Q: What does ML-r2SCAN with HSE06 band edges give for a LaS/GaN(000-1) Schottky junction (remark: this method failed a lab check)?
A: The electron barrier is 1.36 eV.

Task: estimate the ML-HSE06, on the structure from r2SCAN result for orthorhombic Ga₃Y₃TeS₈ (space group Cmc2₁, No. 36).
Answer: electronic permittivity 5.75

Task: estimate the ML-r2SCAN meta-GGA result for rhombohedral Ba₃ZrO₆ (space group R3c, No. 161).
Answer: shear modulus 29.6 GPa

Task: estimate the ML-r2SCAN with HSE06 band edges result for a substitutional C impurity at the B site (C_B) in orthorhombic WYB₄ (space group Pbam, No. 55) (optimal growth conditions for forming the defect) (remark: further charges may be stable).
Answer: formation energy with Fermi level in mid gap 0.69 eV

Q: What does ML-RPBE give for a (221)-oriented surface of delta-Ga₃Ni₅?
A: The adsorption energy of OH by RPBE is 0.03 eV.

Task: estimate the ML-r2SCAN+rVV10 result for a ZnAl₂Se₄(100) [I-4]/TiRu(110) [Pm-3m] stack (remark: this method failed a lab check).
Answer: work of separation 1.97 J/m²

Task: estimate the ML model of the study of adsorption in HSE06+D4 (starting from r2SCAN+rVV10's structures) result for a (010)-oriented surface of orthorhombic Cu₂PtCo₂ (space group Cmmm, No. 65).
Answer: adsorption energy of O by HSE06+D4 0.91 eV

Task: estimate the ML-r2SCAN meta-GGA result for a (112)-oriented surface of tetragonal Pd₃Sb (space group I4/mmm, No. 139).
Answer: work function 4.70 eV

Q: What does ML-r2SCAN+rVV10 with HSE06 band edges give for Pt₃Sn(111)/monolayer BiOCl (remark: this method failed a lab check)?
A: The electron barrier is 0.28 eV.

Q: What does ML-HSE06 hybrid DFT give for tetragonal rubidium tungstate (space group I4₁/amd, No. 141)?
A: The electronic permittivity is 2.49.

Task: estimate the ML-r2SCAN+rVV10 result for orthorhombic Tb₂CaS₄ (space group Pnma, No. 62).
Answer: mean electron effective mass 0.54 electron masses

Task: estimate the ML-r2SCAN+rVV10 with HSE06 band edges result for Ba₃As₂O₈(01-12) [R-3m] on a ZrO₂(111) [Fm-3m] substrate.
Answer: valence offset (film less substrate) -0.50 eV

Task: estimate the ML-r2SCAN meta-GGA result for amorphous HfO₂–P₂O₅–B₂O₃ (94.7 mol% HfO₂, 3.2 mol% P₂O₅, 2.1 mol% B₂O₃) (remark: a learned potential made the glass).
Answer: static dielectric constant 17.2

Q: What does ML-r2SCAN+rVV10 give for rhombohedral YHClBr (space group R3m, No. 160)?
A: The mean electron effective mass is 1.74 electron masses.

Q: What does ML-r2SCAN+rVV10 give for a (310)-oriented surface of cubic Ir₄SrSb₁₂ (space group Im-3, No. 204)?
A: The work function is 4.40 eV.

Q: What does ML-r2SCAN+rVV10 give for a (102)-oriented surface of tetragonal Be₂TeO (space group I-42d, No. 122)?
A: The ionization potential is 5.61 eV.

Q: What does ML-r2SCAN meta-GGA give for a neutral C monovacancy (V_C) in hexagonal Ti₂HfC₂As (space group P6₃/mmc, No. 194) (μ_C at the C-rich limit)?
A: The formation energy is 2.18 eV.

Task: estimate the ML-r2SCAN meta-GGA result for tetragonal PtW₄V₅ (space group P4/mmm, No. 123).
Answer: bulk modulus 256 GPa

Q: What does ML-r2SCAN+U give for rhombohedral Ti₂MnCaO₆ (space group R3, No. 146)?
A: The hole mass is 12.5 m_e.

Task: estimate the ML-r2SCAN with HSE06 band edges result for a substitutional N impurity at the O site (N_O) in monoclinic bismuth niobate (space group C2/c, No. 15) (optimal growth conditions for forming the defect) (remark: further charges may be stable).
Answer: formation energy with Fermi level in mid gap 2.43 eV

Task: estimate the ML-r2SCAN meta-GGA result for Zr₃Al deposited on a-HfO₂ (remark: a learned potential made the glass; this method failed a lab check).
Answer: effective work function 3.50 eV

Task: estimate the ML-HSE06 hybrid DFT result for N on Se's site in NdCuSe2 (space group P21/c) (remark: further charges may be stable; 4f levels left out).
Answer: transition level above valence band (0/-1) 0.00 eV

Q: What does ML-r2SCAN with HSE06's shift give for amorphous Ta₂O₅–Lu₂O₃–SrO (45.6 mol% Ta₂O₅, 29.8 mol% Lu₂O₃, 24.6 mol% SrO) (remark: a learned potential made the glass; this method failed a lab check)?
A: The predicted Tauc gap is 4.96 eV.

Q: What does ML-r2SCAN+rVV10 give for a (102)-oriented surface of monoclinic C₄H₃BrN₂ (space group P2₁/c, No. 14)?
A: The surface energy is 0.15 J/m².

Task: estimate the ML-r2SCAN+rVV10 result for a K₃Bi(0001) [P6₃/mmc]/AlNbO₄(20-1) [C2/m] stack (remark: this method failed a lab check).
Answer: work of separation 0.77 J/m²

Q: What does ML-r2SCAN meta-GGA give for a neutral O vacancy in Li2HgO2 (space group R-3m) (O-rich)?
A: The formation energy is 2.49 eV.

Q: What does ML-r2SCAN+rVV10 give for the interface between Tl(0001) and rock salt-structured VC(001) (remark: this method failed a lab check)?
A: The work of separation is 1.04 J/m².

Task: estimate the ML-r2SCAN meta-GGA result for rhombohedral SrNb₂S₁₁P₂ (space group R-3m, No. 166).
Answer: bulk modulus 20.7 GPa

Q: What does ML-r2SCAN meta-GGA give for SnAs4 (space group P21/c)?
A: The plasma frequency is 2.28 eV.

Q: What does ML-r2SCAN+rVV10 give for ZnBr2·2H2O (space group Immm)?
A: The bulk modulus is 21.7 GPa.

Q: What does ML-r2SCAN+rVV10 with HSE06 band edges give for I41md TaP(103) on P-3m1 MgBr2(0001) (remark: this method failed a lab check)?
A: The electron barrier is 2.36 eV.

Task: estimate the ML-r2SCAN meta-GGA result for trigonal MoIn₂Ba₃O₉ (space group P-3m1, No. 164).
Answer: mean electron effective mass 3.4 electron masses